These calculated values have been blurred a little, so none is exact

We ran approximate hybrid DFT (HSE06) on Si on B's site next to Si on B's site in cubic BAs (F-43m) and found that its ε(+2/+1) − Ev is 1.22 eV. We ran approximate hybrid DFT (HSE06) on the Ga_Al–V_N pair in w-aluminium nitride and found that its ε(-1/-2) − Ev is 5.76 eV. When the Ga_As–N_As pair in zincblende gallium monoarsenide (F-43m, #216) is calculated with approximate hybrid DFT (HSE06), the ε(-1/-2) − Ev is 0.73 eV. We ran approximate hybrid DFT (HSE06) on the C_O–La_Al pair in alpha-aluminum(III) oxide (remark: C_O–La_Al(-2) has rearranged away from the named sites) and found that its ε(-1/-2) − Ev is 5.14 eV. When the N_O–N_O pair in baddeleyite-type hafnium(IV) oxide is calculated with approximate hybrid DFT (HSE06), the ε(+1/-2) − Ev is 3.24 eV. We ran approximate hybrid DFT (HSE06) on the V_Hf–V_O pair in hafnon (hafnium(IV) silicate) and found that its ε(-2/-3) − Ev is 4.48 eV. We ran approximate hybrid DFT (HSE06) on the Bi_Ge–C_Ge pair in diamond-cubic germanium and found that its ε(+1/0) − Ev is 0.51 eV. When the Si_N–O_i pair in β-trisilicon tetranitride is calculated with approximate hybrid DFT (HSE06) (remark: Si_N–O_i(+1) can rearrange into a lower defect; the host may rearrange around Si_N–O_i(+1); Si_N–O_i can rearrange into a lower defect), the ε(+1/-1) − Ev is 2.6 eV. We ran approximate hybrid DFT (HSE06) on the S_As–H_i pair in CuAu-I ordered In0.5Ga0.5As (ordered alloy) and found that its ε(+2/0) − Ev is 0.31 eV. We ran approximate hybrid DFT (HSE06) on the As_Ge–V_O pair in rutile germanium(IV) oxide and found that its ε(+1/-1) − Ev is 4.04 eV. When the F_N–Mn_Ga pair in wurtzite gallium mononitride is calculated with approximate hybrid DFT (HSE06), the ε(+1/-1) − Ev is 2.76 eV. When the Hf_Ga–O_i pair in beta-gallium sesquioxide is calculated with approximate hybrid DFT (HSE06), the ε(+2/+1) − Ev is 1.33 eV. When the point defect V_Sb in zincblende gallium(III) antimonide (F-43m, #216) is calculated with approximate hybrid DFT (HSE06) (remark: v_Sb can rearrange into a lower defect; at or just beyond a band edge in HSE06), the ε(+3/+1) − Ev is 0.02 eV. When the N_C–Sn_C pair in C (carbon) (Fd-3m, #227) is calculated with approximate hybrid DFT (HSE06), the ε(+1/0) − Ev is 3.86 eV. When Si on La's site next to a vacancy of O in hexagonal La2O3 (P-3m1) is calculated with approximate hybrid DFT (HSE06), the ε(-1/-2) − Ev is 5.16 eV. We ran approximate hybrid DFT (HSE06) on the C_N–O_N pair in sinoite (disilicon dinitride oxide) (remark: C_N–O_N(0) has rearranged away from the named sites) and found that its ε(0/-2) − Ev is 5.16 eV. When the Zn_Si–C_i pair in c-elemental silicon is calculated with approximate hybrid DFT (HSE06) (remark: Zn_Si–C_i can rearrange into a lower defect), the ε(-1/-2) − Ev is 0.45 eV. When the C_O–N_O pair in ordered Hf0.5Zr0.5O2 (Pc, #7) (ordered alloy) is calculated with approximate hybrid DFT (HSE06) (remark: a level of C_O–N_O may be missing), the ε(0/-1) − Ev is 3.72 eV. We ran approximate hybrid DFT (HSE06) on the Al_Sn–N_O pair in tetragonal rutile tin(IV) oxide (remark: Al_Sn–N_O(+3) has rearranged away from the named sites) and found that its ε(+3/-1) − Ev is 1.66 eV. When a vacancy of Ge next to interstitial O in zinc-blende SiGe (F-43m) (an ordered alloy) is calculated with approximate hybrid DFT (HSE06) (remark: the host may rearrange around v_Ge–O_i(-1); v_Ge–O_i can rearrange into a lower defect), the ε(0/-1) − Ev is 1.11 eV. We ran approximate hybrid DFT (HSE06) on the Hf_Si–S_O pair in α-quartz silicon(IV) oxide (P3221, #154) (remark: the host may rearrange around Hf_Si–S_O(+2)) and found that its ε(+2/+1) − Ev is 0.59 eV. We ran approximate hybrid DFT (HSE06) on the V_Si–V_Si pair in 4H-carborundum (remark: v_Si–v_Si(0) can rearrange into a lower defect; v_Si–v_Si(-1) can rearrange into a lower defect; the host may rearrange around v_Si–v_Si(-1)) and found that its ε(0/-1) − Ev is 1.63 eV. We ran approximate hybrid DFT (HSE06) on the F_O–V_Al pair in rhombohedral lanthanum aluminium oxide (remark: the host may rearrange around F_O–v_Al(+2); the host may rearrange around F_O–v_Al(+1)) and found that its ε(+2/+1) − Ev is 0.74 eV. When W on In's site next to interstitial O in InGaZnO4 (P2/m) (an ordered alloy) is calculated with approximate hybrid DFT (HSE06), the ε(+3/+1) − Ev is 1.05 eV.